# Predictions of a model fitted to DFT

[ML-r2SCAN with HSE06 band edges] Ba1 F6 Sn1 (R-3), N at the Sn position (remark: further charges may be stable): charge-state transition level (+1/0) referenced to the VBM = 3.1 eV